Surrogate-model predictions

formula, functional, remark, work of separation [J/m²]
cubic Mg2Sn(111) covered by rhombohedral Ti5Al2C3(0001), estimated r²SCAN+rVV10, this method failed a lab check: work of separation, 2.1
hexagonal Pd2Si(0001) covered by cubic ScPt3(111), estimated r²SCAN+rVV10, -, 3.4
Cmcm SrSn(111) on P-62m TaN(10-10), estimated r²SCAN+rVV10, -, 2.6
tetragonal TiAl(001) covered by cubic TiC(100), estimated r²SCAN+rVV10, -, 4.2
AlB2-type YSi2(10-10) covered by rhombohedral Pt2Te3(0001), estimated r²SCAN+rVV10, -, 0.5
hexagonal Co(10-11) covered by hexagonal NiAs(10-10), estimated r²SCAN+rVV10, -, 2.6
rhombohedral NaNO3(10-11) covered by rhombohedral ZnPtF6(01-12), estimated r²SCAN+rVV10, -, 0.5
cubic LaAlO3(100) covered by monoclinic Pd7Se2(10-1), estimated r²SCAN+rVV10, this method failed a lab check: work of separation, 1.5
P-3m1 Ta2C(0001) on Pm-3m NdCd(110), estimated r²SCAN+rVV10, -, 3.1
cubic FeNi3(111) covered by rhombohedral SrSn2As2(0001), estimated r²SCAN+rVV10, -, 1.7
Fm-3m CoSi2(111) on P63/mmc Na3P(10-10), estimated r²SCAN+rVV10, this method failed a lab check: work of separation, 1.1
hexagonal WC(10-10) covered by perovskite Ti3AlN(100), estimated r²SCAN+rVV10, -, 5.2
cubic LiI(100) covered by tetragonal TaAs(001), estimated r²SCAN+rVV10, this method failed a lab check: work of separation, 0.8
Pm-3m AuZn(111) on Pnma TiB(101), estimated r²SCAN+rVV10, -, 3.4
hexagonal Tc(10-11) covered by tetragonal Nb5Si3(100), estimated r²SCAN+rVV10, -, 4.8
hexagonal Tc(0001) covered by cubic LaSn3(111), estimated r²SCAN+rVV10, -, 2.9
RuB2(210) with a Rh(001) overlayer, estimated r²SCAN+rVV10, "this method has passed no lab check, and failed one on pairs that react", 4.5
C15 LuIr2(100) covered by trigonal Sb2Te(0001), estimated r²SCAN+rVV10, -, 2.2
Pm-3m FeNi3(100) on Fd-3m Gd2Ti2O7(100), estimated r²SCAN+rVV10, this method failed a lab check: work of separation, 1.7
orthorhombic Cs2Se3(110) covered by rhombohedral SrSn2As2(0001), estimated r²SCAN+rVV10, this method failed a lab check: work of separation, 0.4
polar orthorhombic hafnia-structured HfO2(110) with a K(110) overlayer, estimated r²SCAN+rVV10, this method failed a lab check: a work of adhesion's change between two substrates, 0.7
cubic LiI(110) covered by tetragonal Ba2PbO4(110), estimated r²SCAN+rVV10, -, 0.8
R-3m Ti5Al2C3(0001) on Cmcm FeAl6(001), estimated r²SCAN+rVV10, -, 3.6
trigonal CaMg2Bi2(0001) covered by orthorhombic CaB2O4(001), estimated r²SCAN+rVV10, -, 0.6